# Surrogate-model predictions for materials that may not exist (not first-principles results)

ML-r2SCAN+rVV10 run on a-ScSrOx (Sc:Sr = 86:14) (remark: a learned potential made the glass) finished: ΔE_form = -3.7 eV atom⁻¹
ML-r2SCAN meta-GGA run on TaIr/O-terminated diamond (111) interface finished: specific interface energy γ_i = -3.3 J/m^2